Estimates for ideal, clean interfaces

surrogate r2SCAN+rVV10 predicts that chrome carbide (001) (Pnma) with a Zr2Ni (101) (I4/mcm) overlayer has a work of separation of 4.09 J/m². surrogate r2SCAN+rVV10 predicts that CuScS2 (11-20) (P3m1) with a trinickel diselenide (11-20) (R32) overlayer (remark: this method failed a lab check: work of separation) has a work of separation of 1.69 J/m². surrogate r2SCAN+rVV10 predicts that AgScSe2 (10-10) (P-3m1) with a niobium (110) (Im-3m) overlayer (remark: this method failed a lab check: work of separation) has a work of separation of 2.37 J/m². surrogate r2SCAN+rVV10 gives NdPt2 (110) (Fd-3m) with a molybdenum dioxide (100) (P42/mnm) overlayer a work of separation of 2.09 J/m².